Machine-learning estimates (not simulated directly).

Calculations on MoNi3 on β-Ga2O3(010) with ML-r²SCAN yield an interfacial energy γ of 2.04 J/m^2.
Calculations on the RhSn/Ge(001) metal-semiconductor junction with ML-r²SCAN yield an interfacial energy γ of 0.72 J/m^2.
With ML-r²SCAN, we obtain for ZrC on InGaP2(110) an interfacial energy γ of 0.24 J/m^2.
With ML-r²SCAN, we obtain for the VPt/CdZnTe$_2$(001) metal-semiconductor junction an interfacial energy γ of 1.11 J/m^2.